Y-doped Ag at 800 K / ML-r2SCAN / Gibbs energy of GB segregation -0.37 eV
Te-doped Cu at 500 K / ML-r2SCAN / Gibbs energy of GB segregation -0.96 eV
Ti-doped Cu at 800 K / ML-r2SCAN / Gibbs energy of GB segregation -0.42 eV
Te-doped Ir at 600 K / ML-r2SCAN / Gibbs energy of GB segregation -1.33 eV
C in Pd at 400 K / ML-r2SCAN / Gibbs energy of GB segregation -0.31 eV
Au in Ru at 550 K / ML-r2SCAN / Gibbs energy of GB segregation -0.71 eV
Zr-doped Ti at 600 K / ML-r2SCAN / Gibbs energy of GB segregation -0.16 eV
S-doped Al at 450 K / ML-r2SCAN / Gibbs energy of GB segregation -1.09 eV
V in an hcp Co matrix (T = 800 K) / ML-r2SCAN / Gibbs energy of GB segregation -0.16 eV
F-doped Cu at 450 K / ML-r2SCAN / Gibbs energy of GB segregation -0.99 eV
Se-doped Cu at 700 K / ML-r2SCAN / Gibbs energy of GB segregation -0.80 eV
Tc-doped Cu at 400 K / ML-r2SCAN / Gibbs energy of GB segregation -0.31 eV
Tc in Ag at 600 K / ML-r2SCAN / Gibbs energy of GB segregation -0.04 eV
Re in W at 550 K / ML-r2SCAN / Gibbs energy of GB segregation -0.58 eV
I-doped Cu at 450 K / ML-r2SCAN / Gibbs energy of GB segregation -1.31 eV
Zr-doped Ni at 750 K / ML-r2SCAN / Gibbs energy of GB segregation -1.12 eV
Ge in W at 750 K / ML-r2SCAN / Gibbs energy of GB segregation -1.49 eV
Mo-doped Al at 450 K / ML-r2SCAN / Gibbs energy of GB segregation -0.36 eV
I-doped Rh at 500 K / ML-r2SCAN / Gibbs energy of GB segregation -1.34 eV
Pd-doped Al at 450 K / ML-r2SCAN / Gibbs energy of GB segregation -0.39 eV
Tl-doped Pd at 600 K / ML-r2SCAN / Gibbs energy of GB segregation -0.27 eV
Au-doped Pd at 800 K / ML-r2SCAN / Gibbs energy of GB segregation -0.14 eV
V-doped Ti at 700 K / ML-r2SCAN / Gibbs energy of GB segregation -0.24 eV
Zr-doped Al at 900 K / ML-r2SCAN / Gibbs energy of GB segregation -0.42 eV